Task: estimate the ML-r²SCAN result for Pt2Ga4Zn5Y4 (No. 44).
Answer: predicted band-gap energy 0.00 eV

Task: estimate the ML-r²SCAN+U+rVV10 result for CuCa2O2I2 (No. 124).
Answer: compression modulus 36.3 GPa

Q: What does ML-r²SCAN give for Na8Sc6Te3PdS20 (No. 2) (300 K)?
A: The monoisotopic lattice thermal conductivity is 1.08 W/(m K).

Task: estimate the ML model of the study of a defect (r²SCAN, against HSE06's band edges) result for interstitial H in Ba2HoTaO6 (barium holmium tantalate) (No. 87) (remark: further charges may be stable).
Answer: defect formation energy at mid-gap under the most favorable growth conditions 1.08 eV

Q: What does ML-r²SCAN give for Au5ZnBi (P4/mmm)?
A: The compression modulus is 107 GPa.

Task: estimate the ML-r²SCAN result for Ta5FeRu4 (P4/mmm).
Answer: unscreened plasma frequency 4.20 eV

Q: What does ML-r²SCAN give for the (101) surface of Sn3PdSi4 (P21/m)?
A: The WF is 4.55 eV.

Task: estimate the ML-r²SCAN result for CaGeV2O8 (No. 12).
Answer: m_e* 3.0 mₑ

Task: estimate the ML-HSE result for ordered Sr0.5Ca0.5AtI (No. 13).
Answer: predicted band-gap energy 4.29 eV

Task: estimate the ML model of a dielectric-dependent hybrid + spin-orbit coupling result for the BaTiO3–La0.5Y0.5InO3 heterointerface (substrate: LaScO3(001)) (remark: this method failed a lab check).
Answer: conduction band offset E_c(second layer) − E_c(first layer) 1.45 eV

Q: What does ML-r²SCAN+rVV10 give for the Ba(110)/Ta2C(01−12) interface (remark: this method failed a lab check)?
A: The separation work is 1.83 J/m2.

Task: estimate the ML-r²SCAN result for Pt2YSc (No. 65).
Answer: enthalpy of formation -1.27 eV/atom

Q: What does ML-r²SCAN+rVV10 give for Na2HfTe3 (R-3)?
A: The predicted band-gap energy is 1.24 eV.

Task: estimate the ML-r²SCAN result for ordered Sr0.4Ca0.6Si (No. 63).
Answer: unscreened plasma frequency 1.90 eV

Q: What does ML-r²SCAN+rVV10 give for the (100) surface of AsS (arsenic monosulfide) (No. 19)?
A: The E_surf is 0.17 J/m2.

Q: What does ML-r²SCAN give for AlTi2B (No. 166) (remark: without LO-TO splitting)?
A: The highest optical phonon frequency at Γ is 612 cm-1.